Approximate values from a learned model for possibly hypothetical materials (not simulated directly):

ML-r2SCAN meta-GGA run on C3H7NO7Zn [P212121], (001) surface finished: E_vac − E_VBM = 6.76 eV
ML-r2SCAN meta-GGA run on (001)-oriented orthorhombic CuCsSe₄ surface [P2₁2₁2₁] finished: E_vac − E_VBM = 3.83 eV
ML-r2SCAN+rVV10 run on Mg2Al2S5 [P-3m1], (0001) surface finished: E_vac − E_VBM = 5.63 eV
ML-r2SCAN+rVV10 run on (001)-oriented tetragonal Ta₃Ba₂TlO₁₀ surface [P4/mmm] finished: E_vac − E_VBM = 5.98 eV
ML-r2SCAN+rVV10 run on (001)-oriented monoclinic ErRb₅Br₈ surface [C2/m] (remark: 4f levels left out) finished: E_vac − E_VBM = 6.22 eV
ML-r2SCAN meta-GGA run on (112̄3)-oriented rhombohedral InScO₃ surface [R3̄] finished: E_vac − E_VBM = 6.16 eV
ML-r2SCAN+rVV10 run on (0001)-oriented trigonal K₂O surface [P3̄m1] finished: E_vac − E_VBM = 1.60 eV
ML-r2SCAN meta-GGA run on (001)-oriented orthorhombic C₇H₈BNO₂ surface [P2₁2₁2₁] finished: E_vac − E_VBM = 5.66 eV